Output of a DFT surrogate (not first-principles results).

Compound	Symmetry	Method	Incompressibility K [GPa]
ZnCu₄Ba₂Sb₃	No. 115	ML-DFT (r2SCAN)	63